Surrogate-model predictions

{"compound": "HfO2", "space_group": "Pca21", "system": "La on Hf's site next to Si on O's site", "method": "ML-hybrid DFT (HSE06)", "pairing energy for neutral pair from neutral constituents (isolated defects minus complex) [eV]": 2.95}
{"compound": "monoclinic ZrO2", "space_group": "No. 14", "system": "pair made of N in an interstitial position and a Fe dopant on a Zr site", "method": "ML-hybrid DFT (HSE06)", "remark": "shallow levels aren't counted", "(3-/2-) thermodynamic transition level above the valence band edge [eV]": 3.63}
{"compound": "4H-SiC", "space_group": "P63mc", "system": "As on Si's site next to Sn on C's site", "method": "surrogate hybrid DFT (HSE06)", "remark": "shallow levels aren't counted", "(1+/2+) thermodynamic transition level above the valence band edge [eV]": 0.18}
{"compound": "tetragonal rutile SnO2", "system": "pair made of a Mo dopant on a Sn site and a Ge dopant on a Sn site", "method": "ML-predicted hybrid DFT (HSE06)", "remark": "shallow levels aren't counted", "(0/1+) thermodynamic transition level above the valence band edge [eV]": 2.77}
{"compound": "monoclinic HfZrO4", "space_group": "No. 7", "system": "pair made of a Se dopant on an O site and a Sc dopant on a Zr site, ordered alloy phase", "method": "estimated hybrid DFT (HSE06)", "pairing energy for (Sc_{Zr}-Se_{O}) (q = +5) from Sc_{Zr} (q = -1) + Se_{O} (q = +6) (isolated defects minus complex) [eV]": 1.77}
{"compound": "Si", "system": "pair made of a substitutional Se atom and a substitutional Mg atom", "method": "ML-estimated hybrid DFT (HSE06)", "pairing energy for neutral pair from neutral constituents (isolated defects minus complex) [eV]": 3.08}
{"compound": "LaAlO3", "space_group": "R-3c", "system": "Co migration by the interstitial mechanism, rhombohedral, charge +2", "method": "ML-predicted DFT (r2SCAN)", "migration barrier [eV]": 1.47}
{"compound": "AlN", "system": "pair made of Cr in an interstitial position and an O dopant on a N site", "method": "ML-estimated hybrid DFT (HSE06)", "pairing energy for (O_{N}-Cr_{i}) (q = +2) from O_{N} (q = +1) + Cr_{i} (q = +1) (isolated defects minus complex) [eV]": -0.59}
{"compound": "zinc-blende GaP", "space_group": "F-43m", "system": "Re on Ga's site next to a vacancy of Ga", "method": "surrogate hybrid DFT (HSE06)", "pairing energy for neutral pair from neutral constituents (isolated defects minus complex) [eV]": 1.57}
{"compound": "wurtzite BeO", "space_group": "No. 186", "system": "pair made of N in an interstitial position and a Hf dopant on a Be site", "method": "estimated hybrid DFT (HSE06)", "remark": "shallow levels aren't counted", "(1+/2+) thermodynamic transition level above the valence band edge [eV]": 1.57}
{"compound": "theta-Al2O3", "system": "pair made of Cr in an interstitial position and a Sc dopant on an Al site", "method": "ML-estimated hybrid DFT (HSE06)", "pairing energy for (Sc_{Al}-Cr_{i}) (q = -1) from Sc_{Al} (q = 0) + Cr_{i} (q = -1) (isolated defects minus complex) [eV]": 0.7}
{"compound": "MgO", "system": "pair made of a Fe dopant on a Mg site and an Al dopant on a Mg site", "method": "ML-hybrid DFT (HSE06)", "pairing energy for (Al_{Mg}-Fe_{Mg}) (q = 0) from Al_{Mg} (q = +1) + Fe_{Mg} (q = -1) (isolated defects minus complex) [eV]": 0.48}
{"compound": "bixbyite In2O3", "space_group": "Ia-3", "system": "P on In's site next to Sc on In's site", "method": "surrogate hybrid DFT (HSE06)", "pairing energy for (P_{In}-Sc_{In}) (q = +2) from P_{In} (q = +2) + Sc_{In} (q = 0) (isolated defects minus complex) [eV]": 0.31}
{"compound": "InGaZnO4", "space_group": "P2/m", "system": "interstitial K next to interstitial vanadium (V, which isn't a vacancy), an ordered alloy", "method": "ML-predicted hybrid DFT (HSE06)", "remark": "shallow levels aren't counted", "(2+/3+) thermodynamic transition level above the valence band edge [eV]": 2.12}
{"compound": "wurtzite GaN", "space_group": "P63mc", "system": "Lu on Ga's site next to P on N's site", "method": "surrogate hybrid DFT (HSE06)", "pairing energy for neutral pair from neutral constituents (isolated defects minus complex) [eV]": -0.41}
{"compound": "beta-Ga2O3", "space_group": "No. 12", "system": "pair made of a P dopant on an O site and an Al dopant on a Ga site", "method": "ML-hybrid DFT (HSE06)", "remark": "shallow levels aren't counted", "(5+/6+) thermodynamic transition level above the valence band edge [eV]": 0.29}